Surrogate-model predictions

Formula; Case; Method; Remark; +7/+5 ionization level above the VBM [eV]
monoclinic HfO2; H interstitial in the first coordination shell of one Se atom in place of a host O atom; ML-predicted HSE06; shallow levels aren't counted; 0.56